Approximate values: calculated results with some random noise added.

Within approximate r2SCAN, the segregation energy at the deepest site for the Ag(La) alloy at 500 K comes to about -1.14 eV.
Approximate r2SCAN+rVV10 with HSE06 band edges puts the valence offset (film less substrate) for Pm-3m KZnF3(100) on I-42d MgSiAs2(001) at about -2.71 eV.
Approximate r2SCAN+rVV10 predicts the unrelaxed work of separation for monolayer HfSe2 on VN(100) to be 0.33 J/m².
The approximate r2SCAN+rVV10 with HSE06 band edges data give the hole barrier for MnPt(101) [P4/mmm] deposited on ZnPtF6(01-12) [R-3] (remark: this method failed a lab check: a barrier's change between two metals on one substrate) as about 1.7 eV.
The approximate r2SCAN number for the metastable transition level above valence band (+1/0) of a pair made of substitutional F on the O site and a Zr monovacancy in zircon-type ZrSiO4 (remark: the host may rearrange around F_O–v_Zr(+1)) is about 0.0 eV.
Next is a pair made of substitutional F on the S site and substitutional F on the S site in molybdenite (moly disulfide) (P63/mmc, no. 194), where approximate HSE06 puts the binding energy (positive if they attract) (Fermi level at the conduction band's bottom) at 0.3 eV.
